Machine-learning estimates, not calculations

ML-predicted HSE06 run on wurtzite BeO, Nb_Be-Te_O complex finished: stabilization energy of the pair in Nb_Be(-1) + Te_O(-2) → Nb_Be–Te_O(-3) = 2.22 eV
ML-predicted HSE06 run on anatase TiO2, Ag_Ti-Cl_O complex finished: binding energy of the pair in charge state -2 = 0.98 eV